All values below are estimates from a machine-learned model of what the named method would give, not calculations or measurements. Some random noise has been added.

Our surrogate HSE06 estimate of the binding energy (positive if they attract) (between neutral defects) for C on O's site next to Ru on Y's site in cubic Y2O3 (Ia-3) is about 3.3 eV.
For reference, the surrogate HSE06 pair binding strength (energy by which the neutral pair lies below its separate neutral constituents) for a complex of an added C atom on top of the layer and an added Pt atom on top of the layer at nearest-neighbour separation in ML MoSe$_2$ is 2.5 eV.
Estimated pair binding strength (energy by which the neutral pair lies below its separate neutral constituents) for an added N atom on top of the layer and an added Al atom on top of the layer on neighbouring sites in ML MoSe$_2$ (surrogate HSE06): 1.3 eV.
With exchange and correlation described by surrogate HSE06, the E_bind (positive means attraction) for neutral defects for the complex formed by Cr on the Ge site and an interstitial Cu atom in α-quartz germanium(IV) oxide is 4.0 eV.
Turning to the complex formed by an arsenic-for-oxygen substitution and hydrogen in an interstitial position in cuprite (Cu$_{2}$O), the surrogate HSE06 binding energy of the complex (positive if bound) for neutral defects amounts to about 1.6 eV.
In the surrogate HSE06 description of the complex formed by a vacancy on the O sublattice and an interstitial C atom in C-type yttrium oxide, the pairing energy (energy released on pairing) for neutral defects is 4.7 eV.
For La on Sn's site next to interstitial C in rutile SnO2 (P42/mnm), the surrogate HSE06 E_bind for neutral pair from neutral constituents (positive means attraction) is about 2.43 eV.
The short answer is that the surrogate HSE06 binding energy Eb (positive = bound) for neutral pair from neutral constituents for a defect pair of S incorporated on the O sublattice and Cu incorporated on the Sn sublattice (S_O–Cu_Sn) in tetragonal SnO is about 0.7 eV.
